Surrogate-model predictions

According to surrogate HSE06, the complex formed by a germanium dopant on a gallium site and an antimony dopant on a gallium site in beta-Ga$_{2}$O$_{3}$ has a binding energy for (Ge$_{Ga}$–Sb$_{Ga}$)[+] formed from Ge$_{Ga}$[+] + Sb$_{Ga}$[0] (positive = bound) of 0.06 eV.
At the ML-estimated HSE06 level, interstitial lutetium diffusion in tetragonal ZrO$_{2}$ (q=+1) shows a migration barrier of 1.86 eV.
According to ML-HSE06, the complex formed by a phosphorus dopant on an oxygen site and a silicon dopant on a zinc site in zincite (ZnO) (remark: shallow levels aren't counted) has a (+/2+) charge transition level above the VBM of 0.33 eV.
At the ML-estimated HSE06 level, the complex formed by a substitutional nitrogen atom and the beryllium interstitial in diamond (C) (remark: shallow levels aren't counted) shows a (-/0) charge transition level above the VBM of 4.73 eV.
At the surrogate HSE06 level, the complex formed by a zinc dopant on a carbon site and a carbon-site vacancy in 4H-SiC shows a binding energy for E$_{F}$ = E$_{v}$ + E$_{g}$/2 (positive = bound) of 3.06 eV.
At the ML-estimated HSE06 level, the complex formed by a lithium dopant on an aluminum site and the lithium interstitial in w-AlN shows a binding energy for E$_{F}$ = E$_{v}$ + E$_{g}$/2 (positive = bound) of 2.01 eV.
At the ML-HSE06 level, C on O's site next to Mg on Al's site in rhombohedral LaAlO3 (space group R-3c) shows a binding energy for (C$_{O}$–Mg$_{Al}$)[3+] formed from C$_{O}$[4+] + Mg$_{Al}$[-] (positive = bound) of 1.13 eV.
At the estimated HSE06 level, Ge migration by the interstitial mechanism in YF3 (space group Pnma) (orthorhombic, charge 0) shows a migration barrier of 0.67 eV.
According to ML-HSE06, C on O's site next to Sb on Ge's site in rutile GeO2 (space group P42/mnm) has a binding energy for (C$_{O}$–Sb$_{Ge}$)[3+] formed from C$_{O}$[2+] + Sb$_{Ge}$[+] (positive = bound) of -0.22 eV.
According to ML-HSE06, the complex formed by a tellurium dopant on an oxygen site and an oxygen-site vacancy in ferroelectric orthorhombic HfO$_{2}$ has a binding energy for (Te$_{O}$–V$_{O}$)[2-] formed from Te$_{O}$[0] + V$_{O}$[2-] (positive = bound) of 1.25 eV.
According to ML-estimated HSE06, the complex formed by a germanium dopant on an aluminum site and the manganese interstitial in corundum (Al$_{2}$O$_{3}$) has a binding energy for (Ge$_{Al}$–Mn$_{i}$)[0] formed from Ge$_{Al}$[-] + Mn$_{i}$[+] (positive = bound) of 1.66 eV.
According to ML-estimated HSE06, the complex formed by an oxygen dopant on a sulfur site and the lithium interstitial in 2H-WS$_{2}$ (space group P6$_{3}$/mmc, No. 194) has a binding energy for neutral pair from neutral constituents (positive = bound) of 0.06 eV.